Estimates, from a fitted model

# ML-estimated band gap [electron volts]; ML-estimated compression modulus [GPa]; ML-estimated static dielectric constant
Co0.9Zn0.1I2: 3.33 15.6 6.7
SiNi2Se4: 0.88 74 13.6
Ba3Sn0.53Bi2.47Se8: 0.76 39.2 51
Sb4RuSi4: 0.91 81 23.8
In1.05Cu0.2Se2.8: 1.16 33.1 14.3
CdEuAsS4: 2.03 41.6 13.4
Ga0.05In0.95As0.76Sb0.24: 0.28 57 15.5
La2GdH9: 2.11 70 20.8
KH1.55PbI1.45: 2.46 15.1 11.3
Tl1.96Rb0.04Cu2SnS4: 1.43 36.3 19.6
Cs3Ge3AsSe9: 1.87 14.5 9.4
HgCs4SeCl10: 3.01 12.8 6.8
P2Tl4O11: 2.56 92 13.8
Li0.5GePb1.75S3.76O0.24: 2.12 34.8 32.5
Ti3Dy2Li2O10: 3.52 148 40.7
Zn12BeRb4Sb10: 0.59 34.1 16.3
Ba2TiGe2B0.15O7.85: 4.20 79 19.3
EuCd0.85SnHg0.15Se4: 1.89 35.6 13.4
Ag6PSe5Br: 1.51 41.4 12.5
ZnAs0.01Sb0.99: 0.56 55 25.7
In2K2Na2Te4S: 2.09 17.9 10.5
Pd2RbK3ICl11: 1.68 15.0 6.8
In0.53Ga0.37Al0.1As0.3Sb0.7: 0.51 57 15.8
Nb2Ge2O7: 2.60 77 32.9
Si0.95Ge0.05O2: 8.18 43.5 4.63
KZrVO5: 2.83 61 15.3
Sn0.99Ni0.01O2: 3.77 212 12.5
KNa2NdS3: 3.19 33.8 10.6
Ba2Sm0.8Y0.2InSe5: 2.24 43.9 15.7
PtO1.8S0.2: 1.66 153 10.0
KBiS2O8: 4.07 38.9 18.2
WO1.56Se0.44: 1.27 137 15.1